ML estimates for materials that may not exist (not first-principles results):

Task: estimate the ML-DFT (r2SCAN) result for a (110) slab of TiFe7O12 (No. 1).
Answer: ΔE_F* (r2SCAN) -0.68 eV

Q: What does ML-DFT (r2SCAN) give for a (103) slab of ZnAu2Pd (No. 139)?
A: The ΔE_H* (r2SCAN) is -0.15 eV.

Task: estimate the ML-DFT (r2SCAN) result for a (110) slab of Al2ZrSc5 (No. 55).
Answer: specific surface energy 1.48 J/m^2

Q: What does ML-r²SCAN and r²SCAN+rVV10 give for Zn3Ge2Te5 (No. 8)?
A: The electronic contribution to the dielectric constant is 13.7.

Q: What does ML-r²SCAN+U give for Ti3Mn3Te2O16 (No. 8)?
A: The mh is 5.3 m_0.

Q: What does ML-hybrid DFT (HSE06) give for N at the O position in Sr3GeO5 (No. 108) (remark: further charges may be stable)?
A: The transition level ε(0/-) measured from the VBM is 1.35 eV.

Q: What does ML-DFT (r2SCAN) give for Tc2VZr (No. 225)?
A: The estimated electronic band gap is 0.00 eV.

Q: What does ML-DFT (r2SCAN) give for W as a dilute alloying solute in Mn (No. 213)?
A: The enthalpy of dissolution of the solute from its elemental form is 0.62 eV.

Q: What does ML-HSE06+SOC give for In0.6875Ga0.3125As/Al0.3125Ga0.6875P0.125Sb0.875 on InAs(110) (remark: this method failed a lab check)?
A: The CBM of Al0.3125Ga0.6875P0.125Sb0.875 relative to In0.6875Ga0.3125As is 1.16 eV.

Task: estimate the ML-r²SCAN+rVV10 with HSE06 band edges result for Ni3Sn4(100) (C2/m) on CsN3(110) (I4/mcm) (remark: this method failed a lab check).
Answer: Schottky barrier height for electrons 2.75 eV

Task: estimate the ML-DFT (r2SCAN) result for the a-ZrO2/Ag3Zr interface (remark: a learned potential made the glass; this method failed a lab check).
Answer: effective metal work function 3.82 eV

Task: estimate the ML-r²SCAN+rVV10 result for monolayer InSe on NiTe2.
Answer: unrelaxed work of separation W_sep 0.27 J/m^2

Task: estimate the ML-DFT (r2SCAN) result for BiSc4SbTe2 (No. 157).
Answer: G 38.3 GPa

Q: What does ML-DFT (r2SCAN) give for a neutral O vacancy in SrMn3O6 (Cmmm) (O-rich)?
A: The formation enthalpy is 3.07 eV.

Task: estimate the ML-DFT (r2SCAN) result for the Cu(Mg) alloy at 700 K.
Answer: grain boundary segregation free energy -0.45 eV

Task: estimate the ML-r²SCAN+rVV10 result for amorphous Nb67Te17Ta10Ti6 oxide (remark: a learned potential made the glass).
Answer: E 69 GPa